Learned estimates of DFT results for materials that may not exist (not calculations).

We ran an ML model of a learned potential on amorphous Ge16Ga18Te66 and found that its density (d) is 5.3 g/cm³.
We ran ML-HSE06 on a substitutional K impurity at the Ba site in ordered Ba$_{0.25}$Sr$_{0.75}$F$_2$ (Pm$\bar{3}$m) (remark: further charges may be stable) and found that its (0/-) defect level above the top of the valence band is 1.1 eV.
When Tc vacancy in TcAs4 (Cc) (in the growth that favours it most) is calculated with ML-r²SCAN with HSE06 band edges (remark: further charges may be stable), the formation energy with the Fermi level at midgap is 1.9 eV.
When Cs$_3$La$_2$AcSe$_6$ (C2/m) is calculated with ML-HSE06, the estimated electronic band gap is 3.0 eV.
When a largely disordered YV/amorphous HfO$_2$ gate stack is calculated with ML-r2SCAN (remark: a learned potential made the glass), the rigid work of separation is 4.1 J m⁻².
We ran ML-r2SCAN on Pd$_5$In$_6$Al (Immm) and found that its plasma frequency ω$_p$ is 6.0 eV.
When the (10-10) surface of AlNbO3 (P-6m2) is calculated with ML-r2SCAN, the valence band maximum below the vacuum level is 3.9 eV.
We ran ML-r²SCAN with hybrid band edges on amorphous Nd$_{0.7}$B$_{0.3}$O$_{1.29}$N$_{0.14}$ in contact with GaN (remark: a learned potential made the glass; this method failed a lab check; 4f levels left out) and found that its electron tunneling barrier is 1.8 eV.